crystal & symmetry & method & remark & result \\
\hline
WI$_{6}$ & Pnma, orthorhombic & ML-r2SCAN+rVV10 & - & shear modulus 6.7 GPa \\
InGaAs (In fraction 0.4375)/In$_{0.3125}$Al$_{0.6875}$As$_{0.75}$P$_{0.25}$, strained to GaAs (001) & - & ML-HSE06 with spin–orbit coupling & this method failed a lab check & hole barrier from the first layer into the second 0.53 eV \\